| Formula | Space group | Case | Method | Formation energy of a close antisite pair [eV] |
|---|---|---|---|---|
| nickel sulfide (NiS) | P63/mmc | Ni_S–S_Ni double antisite, charge: 0 | ML-r2SCAN meta-GGA | 5.98 |